## a-Ge22Se67S11
ML-r2SCAN+D3 results
remark: a learned potential made the glass
ΔE_f: -0.1 eV per atom

## amorphous Si76Al15La9 oxide
ML-DFT-r2SCAN results
remark: a learned potential made the glass
ΔE_f: -3.0 eV per atom

## amorphous 74.2SiO2–15.1Al2O3–10.7Y2O3 (mol%)
ML-DFT-r2SCAN results
remark: a learned potential made the glass
ΔE_f: -3.1 eV per atom

## a-As18Si9Se21S52
ML-r2SCAN+D3 results
remark: a learned potential made the glass
ΔE_f: -0.2 eV per atom

## a-Ga25As9Si13Se40Te13
ML-r2SCAN+D3 results
remark: a learned potential made the glass
ΔE_f: -0.4 eV per atom

## amorphous Te50Sr27Mg23 oxide
ML-DFT-r2SCAN results
remark: a learned potential made the glass
ΔE_f: -2.1 eV per atom

## a-As28Si3Se69
ML-r2SCAN+D3 results
remark: a learned potential made the glass
ΔE_f: 0.0 eV per atom

## a-Ga24S76
ML-r2SCAN+D3 results
remark: a learned potential made the glass
ΔE_f: -0.3 eV per atom

## a-S12As15Se73
ML-r2SCAN+D3 results
remark: a learned potential made the glass
ΔE_f: 0.0 eV per atom

## a-Al0.6Si0.4O1.215N0.323
ML-DFT-r2SCAN results
remark: a learned potential made the glass
ΔE_f: -2.6 eV per atom

## a-As49Se4Te47
ML-r2SCAN+D3 results
remark: a learned potential made the glass
ΔE_f: 0.1 eV per atom

## a-Sb22Si55Se23
ML-r2SCAN+D3 results
remark: a learned potential made the glass
ΔE_f: -0.1 eV per atom